Calculated results with some random noise added

Task: estimate the approximate HSE06 result for C on O's site next to Sr on Hf's site in HfO2 [Pca21] (remark: C_O–Sr_Hf(+4) has rearranged away from the named sites; C_O–Sr_Hf(+4) may not be converged).
Answer: transition level above valence band (+4/+1) 2.99 eV

Task: estimate the approximate HSE06 result for substitutional C on the N site adjacent to the Al vacancy in aluminium nitride (remark: C_N–v_Al(+2) can rearrange into a lower defect; C_N–v_Al(+2) may not be converged; C_N–v_Al can rearrange into a lower defect).
Answer: transition level above valence band (+2/-2) 2.42 eV

Task: estimate the approximate HSE06 result for Al on Si's site next to interstitial Li in α-quartz SiO2 [P3221].
Answer: transition level above valence band (+1/0) 0.43 eV

Task: estimate the approximate HSE06 result for a gallium–nitrogen divacancy in gallium mononitride.
Answer: transition level above valence band (+1/0) 1.63 eV

Task: estimate the approximate HSE06 result for Ca on Al's site next to Ca on Al's site in alpha-Al2O3 [R-3c].
Answer: transition level above valence band (0/-1) 1.51 eV